| crystal | symmetry | functional | remark | ω_max(Γ) [cm⁻¹] |
|---|---|---|---|---|
| RuZr(PO4)2 | C2/m | ML-r2SCAN+U | without LO-TO splitting | 1192 |
| La2SeO6 | P212121 | ML-DFT-r2SCAN | without LO-TO splitting | 757 |